Compound, Theory, Remark, Conduction band discontinuity (barrier for electrons) [eV]
a-Sc0.8Ti0.2O1.6 deposited on InSb, ML-r2SCAN with hybrid band edges, a learned potential made the glass; this method failed a lab check, 2.77
a-Ge0.9Al0.1O1.95 deposited on GaN, ML-r2SCAN with hybrid band edges, a learned potential made the glass; this method failed a lab check, 1.10
a-Zr0.9Hf0.1O1.22N0.52 deposited on GaN, ML-r2SCAN with hybrid band edges, a learned potential made the glass; this method failed a lab check, 0.63
a-Ti2Pr2O7 deposited on ML WSe2, ML-r2SCAN with hybrid band edges, a learned potential made the glass; this method failed a lab check; 4f levels left out, 1.84
a-Sm0.7Si0.3O1.65 deposited on Si, ML-r2SCAN with hybrid band edges, a learned potential made the glass; this method failed a lab check; 4f levels left out, 2.05
a-Sn0.6Si0.4O2 deposited on GaN, ML-r2SCAN with hybrid band edges, a learned potential made the glass; this method failed a lab check, -0.09
a-P2O3 deposited on Si, ML-r2SCAN with hybrid band edges, a learned potential made the glass; this method failed a lab check, 3.84
a-Sr0.7La0.3O1.15 deposited on GaN, ML-r2SCAN with hybrid band edges, a learned potential made the glass; this method failed a lab check, 1.19
a-Zn0.9Hf0.1O0.67N0.29 deposited on Si3Ge, ML-r2SCAN with hybrid band edges, a learned potential made the glass; this method failed a lab check, -0.38
a-Zr0.8Hf0.2O1.22N0.52 deposited on 4H-SiC, ML-r2SCAN with hybrid band edges, a learned potential made the glass; this method failed a lab check, -0.28
amorphous SiO2 on SiGe3, ML-r2SCAN with hybrid band edges, a learned potential made the glass; this method failed a lab check, 3.95
a-P0.8Fe0.2O2.3 deposited on GaN, ML-r2SCAN with hybrid band edges, a learned potential made the glass; this method failed a lab check, 3.47
amorphous Sc0.6In0.4O1.5 on 4H-SiC, ML-r2SCAN with hybrid band edges, a learned potential made the glass; this method failed a lab check, -0.91
a-Pr2Si2O7 deposited on 4H-SiC, ML-r2SCAN with hybrid band edges, a learned potential made the glass; this method failed a lab check; 4f levels left out, 1.63
amorphous In0.8Ti0.2O1.6 on monolayer WSe2, ML-r2SCAN with hybrid band edges, a learned potential made the glass; this method failed a lab check, -1.05
a-Hf0.5Sn0.5O1.22N0.52 deposited on GaN, ML-r2SCAN with hybrid band edges, a learned potential made the glass; this method failed a lab check, -0.16
a-Tm0.7Sr0.3O1.35 deposited on Si, ML-r2SCAN with hybrid band edges, a learned potential made the glass; this method failed a lab check; 4f levels left out, 1.46
a-Y0.8Sr0.2O1.02N0.25 deposited on InP, ML-r2SCAN with hybrid band edges, a learned potential made the glass; this method failed a lab check, 1.76
amorphous Hf0.6Ga0.4O1.1N0.47 on InP, ML-r2SCAN with hybrid band edges, a learned potential made the glass; this method failed a lab check, 1.83
amorphous SiSe2 on 3C-SiC, ML-r2SCAN with hybrid band edges, a learned potential made the glass; this method failed a lab check, 1.95
a-Mg2Sc2O5 deposited on 4H-SiC, ML-r2SCAN with hybrid band edges, a learned potential made the glass; this method failed a lab check, 0.46
a-Ta0.8Dy0.2O2.3 deposited on 4H-SiC, ML-r2SCAN with hybrid band edges, a learned potential made the glass; this method failed a lab check; 4f levels left out, 0.34
a-Al0.5Hf0.5O1.07N0.46 deposited on Si, ML-r2SCAN with hybrid band edges, a learned potential made the glass; this method failed a lab check, 1.11
a-Er2Si2O7 deposited on SiGe, ML-r2SCAN with hybrid band edges, a learned potential made the glass; this method failed a lab check; 4f levels left out, 2.71